Estimated by a model fitted to DFT

We ran estimated r2SCAN+rVV10 on body-centered cubic V (100) on top of scheelite-type CaWO4 (001) (remark: this method failed a lab check: work of separation) and found that its W_sep is 2.19 J/m^2.
When FeB-type TiB (101) on top of rhombohedral LaCuO2 (01-12) is calculated with estimated r2SCAN+rVV10 (remark: this method failed a lab check: work of separation), the W_sep is 2.4 J/m^2.
We ran estimated r2SCAN+rVV10 on P21/c MoO2(10-1) on Cmcm Y3Ge4(001) and found that its W_sep is 1.7 J/m^2.
We ran estimated r2SCAN+rVV10 on orthorhombic Ca2SiO4 (100) on top of rhombohedral CuAlO2 (01-12) and found that its W_sep is 0.72 J/m^2.
We ran estimated r2SCAN+rVV10 on hexagonal Re (10-10) on top of cubic CoGa (110) and found that its W_sep is 4.08 J/m^2.
When hexagonal LaCu2 (10-11) on top of hexagonal AuSn (10-10) is calculated with estimated r2SCAN+rVV10, the W_sep is 2.21 J/m^2.
When P4/mmm MnIr(110) on Cc Cu2SiSe3(010) is calculated with estimated r2SCAN+rVV10 (remark: this method failed a lab check: work of separation), the W_sep is 2.33 J/m^2.
We ran estimated r2SCAN+rVV10 on cubic La2Hf2O7 (110) on top of orthorhombic LaGaO3 (001) and found that its W_sep is 1.11 J/m^2.